# ML estimates for possibly hypothetical materials (not calculations)

[ML-r2SCAN+rVV10] AlGeTe (P3m1), (10-10) surface plane, from the bulk band edges: ionization energy = 4.75 eV
[ML-HSE06] La2MnO6Zn (R-3), (11-20) surface plane, from the bulk band edges: ionization energy = 7.00 eV